Estimates, from a fitted model

For each compound: ML-estimated incompressibility [gigapascals]; ML-estimated Debye characteristic temperature [K]; ML-estimated volume per atom [Å³ per atom]; ML-estimated highest optical mode frequency [cm^-1]
Pr2CF2: 90, 340, 17.16, 500
Be3Al1.95Mn0.05Si6O18: 180, 800, 11.79, 1209
lithium platinum gold oxide (Li7Pt2AuO9): 96, 390, 9.67, 642
CaAgSb0.2Sn0.8: 53, 240, 24.6, 204
vanadium niobium carbide (V0.04Nb0.96C): 300, 780, 11.03, 611
bismuth cobalt arsenide (BiCoAs): 113, 300, 18.72, 285
P63/mmc Ti6AlSiN4: 206, 720, 11.57, 608
NiClF: 40.9, 300, 15.64, 484
LaGePd: 102, 240, 22.4, 203
praseodymium gallium oxide (Pr3Ga5O12): 162, 500, 12.51, 751
cesium bromide (CsBr3) (I4/mcm): 7.4, 99, 38.1, 234
Cr3NPt2: 246, 380, 12.34, 489
FRh: 115, 280, 12.94, 392
Al0.67Ga0.33PO4: 34.6, 460, 13.02, 1220
K0.6Ba0.4Fe2As2: 55, 270, 20.5, 287
vanadium germanide (VGe): 146, 480, 14.52, 337
P21/c La5Si5O17: 100, 440, 13.41, 1033
titanium chromium oxide (Ti2Cr2O7): 188, 670, 10.19, 777
beryllium titanium telluride (BeTi2Te5): 35.6, 210, 25.1, 445
potassium calcium hydride (K2CaH4): 20.8, 370, 19.24, 1116
SmZnO3: 158, 420, 12.10, 628
Cu4Si3O: 117, 360, 13.34, 513
zirconium yttrium oxide (Zr0.9Y0.1O1.9174): 184, 550, 11.64, 741
holmium platinum silicide (HoPtSi3): 136, 350, 17.23, 408
aluminum nickel arsenide (Al2.7Ni0.3As): 83, 390, 18.28, 370
AgRu(TeO4)2: 96, 360, 12.75, 856
Ba2CaSi2O7: 89, 420, 15.10, 997
OSc: 173, 670, 11.30, 447
F: 4.01, 160, 15.15, 1108
ZnCo: 147, 400, 12.38, 253
LaCNi4: 150, 330, 13.28, 546
TaCl2O: 40.7, 220, 20.3, 745